Task: estimate the ML-r2SCAN meta-GGA result for MoAg<sub>12</sub>O<sub>3</sub> in P4/mmm.
Answer: charge-current spin polarization P<sub>j</sub> -3 %

Task: estimate the ML-r2SCAN meta-GGA result for LaSiRu in Imma.
Answer: charge-current spin polarization P<sub>j</sub> 3 %

Task: estimate the ML-r2SCAN meta-GGA result for Cu<sub>4</sub>AgAl in Cm.
Answer: charge-current spin polarization P<sub>j</sub> 23 %

Task: estimate the ML-r2SCAN meta-GGA result for Sr<sub>3</sub>MnLi<sub>3</sub>Si<sub>2</sub> in P-62m.
Answer: charge-current spin polarization P<sub>j</sub> 5 %

Task: estimate the ML-r2SCAN meta-GGA result for La<sub>2</sub>MnRhN in P4/mmm.
Answer: charge-current spin polarization P<sub>j</sub> 5 %

Q: What does ML-r2SCAN meta-GGA give for SrCoZn<sub>3</sub> in Pm-3m?
A: The charge-current spin polarization P<sub>j</sub> is 44 %.

Q: What does ML-r2SCAN meta-GGA give for Nb<sub>3</sub>CoCu<sub>2</sub>Ru<sub>3</sub>Rh<sub>3</sub> in Pmmm?
A: The charge-current spin polarization P<sub>j</sub> is -7 %.

Task: estimate the ML-r2SCAN meta-GGA result for V<sub>2</sub>InAg<sub>10</sub>Ge in Pm.
Answer: charge-current spin polarization P<sub>j</sub> -2 %

Task: estimate the ML-r2SCAN meta-GGA result for V<sub>2</sub>Ru in I4/mmm.
Answer: charge-current spin polarization P<sub>j</sub> 2 %

Task: estimate the ML-r2SCAN meta-GGA result for La<sub>3</sub>MgZn<sub>4</sub>InNi<sub>5</sub> in P4/mmm.
Answer: charge-current spin polarization P<sub>j</sub> 10 %

Q: What does ML-r2SCAN meta-GGA give for CoNi<sub>4</sub>Nb<sub>4</sub> in I4/mmm?
A: The charge-current spin polarization P<sub>j</sub> is -3 %.

Task: estimate the ML-r2SCAN meta-GGA result for Zr4VGe in P4/mcc.
Answer: charge-current spin polarization P<sub>j</sub> 1 %

Task: estimate the ML-r2SCAN meta-GGA result for Ni<sub>3</sub>MnAl<sub>4</sub> in I4/mmm.
Answer: charge-current spin polarization P<sub>j</sub> 36 %

Q: What does ML-r2SCAN meta-GGA give for BaMg<sub>2</sub>NiGa in P4/mmm?
A: The charge-current spin polarization P<sub>j</sub> is 35 %.

Q: What does ML-r2SCAN meta-GGA give for La<sub>4</sub>Ti<sub>3</sub>Fe<sub>8</sub>CuPd<sub>2</sub> in P4/nmm?
A: The charge-current spin polarization P<sub>j</sub> is 30 %.

Task: estimate the ML-r2SCAN meta-GGA result for ZnNiNb<sub>2</sub>N<sub>4</sub> in Cmcm.
Answer: charge-current spin polarization P<sub>j</sub> -8 %